These calculated values have been blurred a little, so none is exact.

Entry for the Sn-on-Si defect in atomic layer 3 (site 1, next to 4 Si atoms) of the Si/amorphous Ti0.50Si0.50 junction, sample 3: approximate r²SCAN (VASP, relaxed, force limit: 0.01, spin orbit: False) segregation energy with respect to a bulk site = about 0.2 eV.
For reference, the approximate r²SCAN (VASP, relaxed) segregation energy with respect to a bulk site for Ga substituting for Si on the film side of the interface between Si and amorphous Ni0.50Si0.50 (sample 3, site 10, coordinated by 7 Ni and 2 Si) is about -0.83 eV.
In approximate r²SCAN (VASP, relaxed, k points: 4), the segregation energy with respect to a bulk site associated with S for Si in plane 4 (site 1, with 1 Ge and 3 Si as neighbours) at a contact of amorphous Ti0.33(Si,Ge)0.67 on Si0.5Ge0.5, sample 4 is about -0.64 eV.
For the segregation energy with respect to a bulk site for Ga_Si at the a-Ti0.33(Si,Ge)0.67/Si0.5Ge0.5 contact (sample 4, plane 4, site 1, neighbours: 1 Ge, 3 Si), the approximate r²SCAN (VASP, unrelaxed) value is about -0.7 eV.
With the approximate r²SCAN (VASP, relaxed, k points: 4, spin orbit: False) functional, the segregation energy with respect to a bulk site for a-Ti0.50Si0.50/Si contact sample 23 with interstitial Sn in the film (site 1, neighbors: 4 Ti, 5 Si) works out to -0.1 eV.
The approximate r²SCAN (Ansatz, unrelaxed) segregation energy with respect to a bulk site for substitutional As at the Ge site with 1 Ti and 3 Si neighbours (site 3) in the amorphous layer of the a-Ti0.50(Si,Ge)0.50/Si0.5Ge0.5 contact (sample 7) is -0.9 eV.
Note on the Sb-on-Ge defect in atomic layer 4 (site 6, next to 2 Ge and 2 Si atoms) of the Si0.5Ge0.5/amorphous Ti0.50(Si,Ge)0.50 junction, wide sample 6: segregation energy with respect to a bulk site with approximate HSE06 + SOC is -0.6 eV.
[approximate HSE06 + SOC] The segregation energy with respect to a bulk site for P for Ge in plane 1 (site 3, with 2 Ti and 3 Ge as neighbours) at a contact of amorphous Ti0.50Ge0.50 on Ge, sample 1 is -1.08 eV.
Modelling the B_Si defect coordinated to 3 Hf and 3 Si at site 2 in plane 1 of Si/a-Hf0.50Si0.50 junction sample 3 with approximate HSE06 (Ansatz, unrelaxed, spin orbit: False), one finds that the segregation energy with respect to a bulk site is about -1.62 eV.
Checked the approximate HSE06 + SOC segregation energy with respect to a bulk site for C for Ge in plane 3 (site 5, with 2 Ge and 2 Si as neighbours) at a contact of amorphous Ti0.50(Si,Ge)0.50 on Si0.5Ge0.5, wide sample 9 and got -0.29 eV.
The approximate r²SCAN (Ansatz, unrelaxed, k points: 4) segregation energy with respect to a bulk site for the P_Si defect coordinated to 1 Ti and 4 Si at site 2 in plane 2 of Si/a-Ti0.50Si0.50 junction sample 7 is about -0.6 eV.
